# Values estimated by a neural network (not simulated directly)

compound & space group & method & highest plasma frequency [eV] \\
\hline
ZrNi11P & C2/m & ML-r²SCAN & 3.31 \\
Pt2In2Sb & P4/mbm & ML-r²SCAN & 6.22 \\
Y2IrGa4Ge2 & I4/mmm & ML-r²SCAN & 4.24 \\
Zn2CaFe9 & R-3m & ML-r²SCAN & 4.14 \\
ZnYNb2 & P4mm & ML-r²SCAN & 4.57 \\
SrGa2MoP2Ir & P3 & ML-r²SCAN & 3.28 \\
Ba4Zr3Si & Pmm2 & ML-r²SCAN & 1.97 \\
CaGa3Bi5SbAu4 & Pmm2 & ML-r²SCAN & 4.56 \\
Ag2Ge6Al & P-6m2 & ML-r²SCAN & 5.39 \\
ZnCoGe & Pnma & ML-r²SCAN & 4.23 \\
Y4Zr4Mn6CoSi4Ru & R3m & ML-r²SCAN & 1.68 \\
La2MgCu2 & P4/mbm & ML-r²SCAN & 3.57 \\
Hf9Au2Sn & P4/mmm & ML-r²SCAN & 3.01 \\
AgZn8 & P6/m & ML-r²SCAN & 8.47 \\
Ti3Hf3GeSe2 & Amm2 & ML-r²SCAN & 2.37 \\
Zn2GeN2 & P31m & ML-r²SCAN & 4.02 \\